ML-DFT-r2SCAN predicts that the (11-20) hexagonal IrMoC2 surface in No. 194 has a work function φ of 4.8 eV.
ML-DFT-r2SCAN predicts that AlGaAs2(110) contacted by Ti2AlN has an interfacial energy σ of 0.0 J/m².